Values estimated by a neural network for possibly hypothetical materials (not calculations):

ML-HSE06+SOC run on interface of In0.8125Al0.1875As with In0.25Al0.75As0.1875Sb0.8125 on ZnS0.25Te0.75(110) (remark: this method failed a lab check) finished: Ec(In0.25Al0.75As0.1875Sb0.8125) - Ec(In0.8125Al0.1875As) = 0.73 eV
ML-HSE06+SOC run on interface of AlAs with Al0.125Ga0.875As0.25Sb0.75 on GaAs(001) (remark: this method failed a lab check) finished: Ec(Al0.125Ga0.875As0.25Sb0.75) - Ec(AlAs) = 0.15 eV
ML-HSE06+SOC run on In0.5Al0.5As0.875P0.125/In0.8125Al0.0625Ga0.125As on InAs(110) (remark: this method failed a lab check) finished: Ec(In0.8125Al0.0625Ga0.125As) - Ec(In0.5Al0.5As0.875P0.125) = -0.44 eV
ML-HSE06+SOC run on GaN/In0.125Al0.5Ga0.375N on ZnO(10−10) (remark: this method failed a lab check) finished: Ec(In0.125Al0.5Ga0.375N) - Ec(GaN) = 0.17 eV
ML-HSE06+SOC run on InAs/AlAs0.0625Sb0.9375 on InP(001) (remark: this method failed a lab check) finished: Ec(AlAs0.0625Sb0.9375) - Ec(InAs) = 1.06 eV
ML-HSE06+SOC run on interface of In0.5Ga0.5P with GaP on Ge(110) (remark: this method failed a lab check) finished: Ec(GaP) - Ec(In0.5Ga0.5P) = -0.05 eV
ML-HSE06+SOC run on interface of In0.4375Al0.5625As0.4375Sb0.5625 with InP on InP(001) (remark: this method failed a lab check) finished: Ec(InP) - Ec(In0.4375Al0.5625As0.4375Sb0.5625) = -0.58 eV
ML-HSE06+SOC run on interface of AlAs0.75P0.25 with GaAs0.6875P0.3125 on GaAs(001) (remark: this method failed a lab check) finished: Ec(GaAs0.6875P0.3125) - Ec(AlAs0.75P0.25) = 0.20 eV
ML-HSE06+SOC run on interface of GaAs0.4375P0.0625Sb0.5 with In0.5Al0.1875Ga0.3125As on InP(110) (remark: this method failed a lab check) finished: Ec(In0.5Al0.1875Ga0.3125As) - Ec(GaAs0.4375P0.0625Sb0.5) = -0.30 eV
ML-HSE06+SOC run on interface of In0.4375Ga0.5625As0.9375Sb0.0625 with In0.25Ga0.75As0.875Sb0.125 on InP(001) (remark: this method failed a lab check) finished: Ec(In0.25Ga0.75As0.875Sb0.125) - Ec(In0.4375Ga0.5625As0.9375Sb0.0625) = 0.07 eV
ML-HSE06+SOC run on interface of InAs0.6875P0.3125 with Al on Si0.25Ge0.75(001) (remark: this method failed a lab check) finished: Ec(Al) - Ec(InAs0.6875P0.3125) = 0.35 eV
ML-HSE06+SOC run on interface of GaAs0.25Sb0.75 with GaSb on InP0.875Sb0.125(001) (remark: this method failed a lab check) finished: Ec(GaSb) - Ec(GaAs0.25Sb0.75) = 0.31 eV
ML-HSE06+SOC run on interface of GaSb with Al0.1875Ga0.8125As0.875P0.125 on GaAs(001) (remark: this method failed a lab check) finished: Ec(Al0.1875Ga0.8125As0.875P0.125) - Ec(GaSb) = 0.02 eV
ML-HSE06+SOC run on interface of MgSe with InAs on InP(110) (remark: this method failed a lab check) finished: Ec(InAs) - Ec(MgSe) = -1.15 eV
ML-HSE06+SOC run on interface of Cd0.625Mg0.375Te with Cd0.375Mg0.625S0.375Te0.625 on GaSb(110) (remark: this method failed a lab check) finished: Ec(Cd0.375Mg0.625S0.375Te0.625) - Ec(Cd0.625Mg0.375Te) = -0.21 eV
ML-HSE06+SOC run on interface of AlAs0.6875Sb0.3125 with ZnS0.5Se0.5 on GaAs(001) (remark: this method failed a lab check) finished: Ec(ZnS0.5Se0.5) - Ec(AlAs0.6875Sb0.3125) = -0.02 eV
ML-HSE06+SOC run on interface of Si0.5Ge0.5 with Ge on In0.5625Al0.4375P(110) (remark: this method failed a lab check) finished: Ec(Ge) - Ec(Si0.5Ge0.5) = 0.09 eV
ML-HSE06+SOC run on InAs0.75P0.25/GaP0.0625Sb0.9375 on InAs0.4375P0.5625(110) (remark: this method failed a lab check) finished: Ec(GaP0.0625Sb0.9375) - Ec(InAs0.75P0.25) = 0.79 eV
ML-HSE06+SOC run on interface of In0.8125Al0.1875P with ZnS0.375Te0.625 on GaP(001) (remark: this method failed a lab check) finished: Ec(ZnS0.375Te0.625) - Ec(In0.8125Al0.1875P) = 0.25 eV
ML-HSE06+SOC run on interface of GaSb with In0.9375Al0.0625As0.9375Sb0.0625 on Al0.125Ga0.875As0.75Sb0.25(001) (remark: this method failed a lab check) finished: Ec(In0.9375Al0.0625As0.9375Sb0.0625) - Ec(GaSb) = -0.84 eV
ML-HSE06+SOC run on interface of In0.0625Ga0.9375N with Al0.1875Ga0.8125N on AlN(10−10) (remark: this method failed a lab check) finished: Ec(Al0.1875Ga0.8125N) - Ec(In0.0625Ga0.9375N) = 0.40 eV
ML-HSE06+SOC run on interface of Al0.125Ga0.875Sb with In0.3125Ga0.6875As on GaAs(001) (remark: this method failed a lab check) finished: Ec(In0.3125Ga0.6875As) - Ec(Al0.125Ga0.875Sb) = -0.43 eV
ML-HSE06+SOC run on interface of ZnS0.6875Te0.3125 with MgS on GaAs0.5P0.5(110) (remark: this method failed a lab check) finished: Ec(MgS) - Ec(ZnS0.6875Te0.3125) = 0.49 eV
ML-HSE06+SOC run on InP0.5625Sb0.4375/In0.3125Al0.6875As on InP(001) (remark: this method failed a lab check) finished: Ec(In0.3125Al0.6875As) - Ec(InP0.5625Sb0.4375) = 0.46 eV